compound  space group  method  maximum longitudinal phonon frequency at the Gamma point [cm⁻¹]
HfMoO4F  C2/m  ML-DFT (r2SCAN)  986